Learned estimates of DFT results for known or invented materials (not calculations):

Calculations on the GaN/a-Ga0.6Zr0.4O1.46N0.16 interface with ML-r2SCAN with hybrid band edges (remark: a learned potential made the glass; this method failed a lab check) yield a conduction band offset (Ga0.6Zr0.4O1.46N0.16 relative to GaN) of 1.07 eV.
With ML-r2SCAN with hybrid band edges, we obtain for amorphous Ti0.7Sc0.3O1.85 on Si (remark: a learned potential made the glass; this method failed a lab check) a conduction band offset (Ti0.7Sc0.3O1.85 relative to Si) of 0.27 eV.
With ML-r2SCAN with hybrid band edges, we obtain for the 4H-SiC/a-Si0.8Lu0.2O1.9 interface (remark: a learned potential made the glass; this method failed a lab check) a conduction band offset (Si0.8Lu0.2O1.9 relative to 4H-SiC) of 2.32 eV.
Calculations on the 4H-SiC/a-Be0.8Hf0.2O1.2 interface with ML-r2SCAN with hybrid band edges (remark: a learned potential made the glass; this method failed a lab check) yield a conduction band offset (Be0.8Hf0.2O1.2 relative to 4H-SiC) of 1.60 eV.